Estimates from a network trained on simulations for materials that may not exist (not calculations):

Task: estimate the ML-r²SCAN+rVV10 result for MgSnSb$_{2}$ (I4/mcm, tetragonal).
Answer: ΔH$_{f}$ -0.07 eV/atom

Q: What does ML-r²SCAN+rVV10 give for CuTiTeO$_{5}$ (P2$_{1}$2$_{1}$2$_{1}$, orthorhombic)?
A: The ΔH$_{f}$ is -1.85 eV/atom.

Task: estimate the ML-r²SCAN result for Y4IrBi6Ga6 (Im-3m).
Answer: ΔH$_{f}$ -0.43 eV/atom

Q: What does ML-r²SCAN give for BaAg3Al2 (P6/mmm)?
A: The ΔH$_{f}$ is -0.18 eV/atom.

Task: estimate the ML-r²SCAN result for Ba$_{3}$Al$_{2}$Ge$_{3}$ (Pnma, orthorhombic).
Answer: ΔH$_{f}$ -0.60 eV/atom

Q: What does ML-r²SCAN give for Co$_{3}$Rh$_{4}$Sb (P6$_{3}$/mmc, hexagonal)?
A: The ΔH$_{f}$ is -0.04 eV/atom.

Q: What does ML-r²SCAN give for La$_{3}$Mg$_{3}$Ge$_{8}$ (Immm, orthorhombic)?
A: The ΔH$_{f}$ is -0.52 eV/atom.

Task: estimate the ML-r²SCAN result for ZrTlRuS$_{3}$O$_{9}$ (R$\bar{3}$, rhombohedral).
Answer: ΔH$_{f}$ -1.61 eV/atom

Task: estimate the ML-r²SCAN result for YMgAl (P6$_{3}$/mmc, hexagonal).
Answer: ΔH$_{f}$ -0.31 eV/atom

Q: What does ML-r²SCAN+rVV10 give for C$_{13}$H$_{13}$NSe$_{2}$S (P2$_{1}$, monoclinic)?
A: The ΔH$_{f}$ is 0.01 eV/atom.

Task: estimate the ML-r²SCAN result for TiMnCoGa (Pmmm, orthorhombic).
Answer: ΔH$_{f}$ -0.31 eV/atom

Task: estimate the ML-r²SCAN result for RaSrLuSi2O2S4F3 (P-4m2).
Answer: ΔH$_{f}$ -2.81 eV/atom